| Crystal | Space group | System | Theory | Result |
|---|---|---|---|---|
| Ca3Mg2Ga4P6 | Pca2_1 | - | ML-DFT (r2SCAN) | hole eff. mass 0.50 m₀ |
| RbAuSe | Pmma | - | ML-r2SCAN+rVV10 | hole eff. mass 0.88 m₀ |
| BaMg2(AsO4)2 | R-3 | - | ML-DFT (r2SCAN) | hole eff. mass 4.0 m₀ |
| ordered BaMg2.25Zn0.75S4 | P2 | - | ML-DFT (r2SCAN) | hole eff. mass 1.83 m₀ |
| ZnInF5 | Immm | - | ML-DFT (r2SCAN) | hole eff. mass 1.86 m₀ |
| Na2SrSnTe4 | I-42m | - | ML-r2SCAN+rVV10 | hole eff. mass 0.68 m₀ |
| Li2CuAlF7 | Cc | - | ML-r2SCAN+U | hole eff. mass 25.3 m₀ |
| Sb32Te9Se27S12 | Pnnm | - | ML-r2SCAN+rVV10 | hole eff. mass 0.79 m₀ |
| SrSO4 | Pmn21 | - | ML-DFT (r2SCAN) | hole eff. mass 6.2 m₀ |
| ordered Na0.5Li0.5VO3 | R-3m | - | ML-DFT (r2SCAN) | hole eff. mass 3.14 m₀ |
| Li4CaAs2 | R-3m | - | ML-DFT (r2SCAN) | hole eff. mass 0.53 m₀ |
| NaCrAs2O7 | P4_2/mnm | - | ML-DFT (r2SCAN) | hole eff. mass 11.4 m₀ |
| Li2Fe2UO6 | C2/m | - | ML-r2SCAN+U | hole eff. mass 10.3 m₀ |
| La4Ti3GeO14 | R-3m | - | ML-DFT (r2SCAN) | hole eff. mass 2.14 m₀ |
| K2Cs4P6O18·6H2O | P-1 | - | ML-DFT (r2SCAN) | hole eff. mass 29.6 m₀ |
| Ba4YCuW2O12 | R-3m | - | ML-DFT (r2SCAN) | hole eff. mass 3.4 m₀ |
| gallium oxide hydroxide | Pmn2_1 | - | ML-DFT (r2SCAN) | hole eff. mass 2.73 m₀ |
| YInF8 | Cmmm | - | ML-DFT (r2SCAN) | hole eff. mass 5.1 m₀ |
| Cs10Si9Se12S12 | P-1 | - | ML-r2SCAN+rVV10 | hole eff. mass 11.5 m₀ |
| Sm12H26Cl4N2O2Pt | P-1 | - | ML-r2SCAN+rVV10 | hole eff. mass 1.97 m₀ |
| SbAsS3 | Cmc2_1 | carriers: holes | ML-HSE06 with spin-orbit coupling where it matters, averaged at 300 K, over all directions | HSE06 mean hole effective mass mh* 0.63 m₀ |
| ordered Ga0.5Al0.5Te | I4/mcm | - | ML-r2SCAN+rVV10 | hole eff. mass 0.38 m₀ |
| Ce3AgTePt2O12 | P2/m | - | ML-DFT (r2SCAN) | hole eff. mass 4.5 m₀ |
| ScCr2InS6 | Cmmm | - | ML-r2SCAN+rVV10 | hole eff. mass 1.10 m₀ |
| CsKRb2BaI2Cl4 | P-1 | - | ML-r2SCAN+rVV10 | hole eff. mass 5.5 m₀ |
| ordered Mg2PI0.5Br0.5 | I-4 | - | ML-r2SCAN+rVV10 | hole eff. mass 2.23 m₀ |
| BaAg2SiF8 | P2/m | - | ML-DFT (r2SCAN) | hole eff. mass 9.8 m₀ |
| Ba3In2TeO9 | Immm | - | ML-DFT (r2SCAN) | hole eff. mass 1.47 m₀ |
| Sr6ZnSn(BO3)6 | R-3 | - | ML-DFT (r2SCAN) | hole eff. mass 13.1 m₀ |
| CaGeSeO6 | P-31c | - | ML-DFT (r2SCAN) | hole eff. mass 8.1 m₀ |
| YBrCl2 | Cm | - | ML-r2SCAN+rVV10 | hole eff. mass 2.07 m₀ |
| mullite-type Bi2Al4O9 | - | - | ML-DFT (r2SCAN) | hole eff. mass 2.53 m₀ |